Approximate values from a learned model for known or invented materials (not simulated directly).

We ran ML-r2SCAN+U on RuMnCa₂O₆ [P2₁/c] and found that its magnetisation is 0.19 T.

When Ni₃CoDy₄ [Pmm2] is calculated with ML-DFT (r2SCAN) (remark: 4f moments left out), the magnetisation is 0.01 T.